{"compound": "CsBeVO4", "space_group": "Pnma", "method": "ML-r2SCAN shifted to the HSE06 gap", "refractive index at 589 nm": 1.90}